Estimates for ideal, clean interfaces

We ran ML-r2SCAN+rVV10 on P63/mmc Lu(0001) on Fm-3m Cu(111) and found that its separation work is 3.51 J m-2.
We ran ML-r2SCAN+rVV10 on Pm-3m VTc(100) on F-43m LiZnN(100) (remark: this method failed a lab check: work of separation) and found that its separation work is 3.67 J m-2.
When R-3m PdCoO2(01-12) on Fm-3m LaSb(100) is calculated with ML-r2SCAN+rVV10, the separation work is 1.79 J m-2.
When P4/mmm CoPt(001) on Pm-3m PdCu3(110) is calculated with ML-r2SCAN+rVV10, the separation work is 3.77 J m-2.
We ran ML-r2SCAN+rVV10 on Cu(111) on LaInO3(100) (orthorhombic perovskite structure) (remark: this method failed a lab check: a work of adhesion's change between two substrates) and found that its ideal work of separation (W_sep) is 1.27 J m-2.
When Ca₂Sn(100) (Pnma) covered by Nb₃Si₂(110) (P4/mbm) is calculated with ML-r2SCAN+rVV10 (remark: this method failed a lab check: work of separation), the separation work is 1.96 J m-2.
When GaSb(110) (F4̄3m) covered by PbCl₂(100) (Pnma) is calculated with ML-r2SCAN+rVV10, the separation work is 0.43 J m-2.
When CaF₂(110) (Fm3̄m) covered by PdS(110) (P4₂/m) is calculated with ML-r2SCAN+rVV10, the separation work is 0.29 J m-2.
We ran ML-r2SCAN+rVV10 on ZnAl₂O₄(110) (Fd3̄m) covered by HoRh(110) (Pm3̄m) (remark: this method failed a lab check: work of separation) and found that its separation work is 2.28 J m-2.
We ran ML-r2SCAN+rVV10 on Ba(110)/C-terminated antiperovskite-structured Ti₃AlC(001) (remark: this method has passed no lab check, and failed one on pairs that react) and found that its ideal work of separation (W_sep) is 1.45 J m-2.
When Ti₃Al(0001) (P6₃/mmc) covered by NbSe₂(0001) (P6₃/mmc) is calculated with ML-r2SCAN+rVV10, the separation work is 2.74 J m-2.
When PbF₂(110) (Fm3̄m) covered by Ba₂NF(101̄4) (R3̄m) is calculated with ML-r2SCAN+rVV10, the separation work is 1.02 J m-2.
When P63/mmc Zr(10-10) on I4/mcm Ta2Si(211) is calculated with ML-r2SCAN+rVV10, the separation work is 3.92 J m-2.
When NaF(100) (Fm3̄m) covered by TaP(101) (I4₁md) is calculated with ML-r2SCAN+rVV10 (remark: this method failed a lab check: work of separation), the separation work is 0.36 J m-2.
We ran ML-r2SCAN+rVV10 on RbNdSe₂(101̄4) (R3̄m) covered by HfN(100) (Fm3̄m) (remark: this method failed a lab check: work of separation) and found that its separation work is 0.96 J m-2.
We ran ML-r2SCAN+rVV10 on P63/mmc Cd(10-10) on P21/c La2Si2O7(001) (remark: this method failed a lab check: work of separation) and found that its separation work is 0.63 J m-2.
We ran ML-r2SCAN+rVV10 on P4/mmm TiAl(001) on F-43m ZnTe(100) (remark: this method failed a lab check: work of separation) and found that its separation work is 2.27 J m-2.
We ran ML-r2SCAN+rVV10 on F-43m LiZnN(100) on Fd-3m Gd2Ti2O7(100) and found that its separation work is 1.69 J m-2.
We ran ML-r2SCAN+rVV10 on NiS(112̄0) (R3m) covered by PdGa(110) (P2₁3) and found that its separation work is 1.47 J m-2.
When TaS₂(0001) (P6₃/mmc) covered by Ni₃B(010) (Pnma) is calculated with ML-r2SCAN+rVV10, the separation work is 2.24 J m-2.
When Pm-3m MgPd(110) on P21/m HfSe3(001) is calculated with ML-r2SCAN+rVV10 (remark: this method failed a lab check: work of separation), the separation work is 1.14 J m-2.
When HfZrO₄(101) (P1̄) [baddeleyite (-101)] covered by MgCu₂(100) (Fd3̄m) is calculated with ML-r2SCAN+rVV10 (remark: this method failed a lab check: work of separation), the separation work is 1.47 J m-2.
We ran ML-r2SCAN+rVV10 on CoGa₃(100) (P4₂/mnm) covered by Zr₃AlN(001) (Cmcm) and found that its separation work is 2.89 J m-2.
We ran ML-r2SCAN+rVV10 on Ta₂GaC(0001) (P6₃/mmc) covered by Pd₂Si(0001) (P6̄2m) and found that its separation work is 4.7 J m-2.
We ran ML-r2SCAN+rVV10 on Cu(001)/orthorhombic perovskite-structured NaTaO₃(001) (remark: this method failed a lab check: a work of adhesion's change between two substrates) and found that its ideal work of separation (W_sep) is 0.89 J m-2.
We ran ML-r2SCAN+rVV10 on TlCl(100) (Pm3̄m) covered by Nb₃Pt(110) (Pm3̄n) (remark: this method failed a lab check: work of separation) and found that its separation work is 1.44 J m-2.
When P-3m1 SrZn2As2(0001) on P63/mmc LaSeF(0001) is calculated with ML-r2SCAN+rVV10, the separation work is 0.79 J m-2.
We ran ML-r2SCAN+rVV10 on Fm-3m PrH2(111) on I41/amd YSi2(001) and found that its separation work is 1.61 J m-2.
We ran ML-r2SCAN+rVV10 on P63/mmc Tm(10-10) on Pm-3m ScPd3(100) and found that its separation work is 3.83 J m-2.
When MgB₂(101̄0) (P6/mmm) covered by Cu₃Al(100) (Pmmn) is calculated with ML-r2SCAN+rVV10, the separation work is 3.06 J m-2.
We ran ML-r2SCAN+rVV10 on YRh₂(110) (Fd3̄m) covered by NbGa₃(112) (I4/mmm) and found that its separation work is 3.28 J m-2.
When AgInTe₂(001) (I4̄2d) covered by MoP(101̄0) (P6̄m2) is calculated with ML-r2SCAN+rVV10 (remark: this method failed a lab check: work of separation), the separation work is 0.99 J m-2.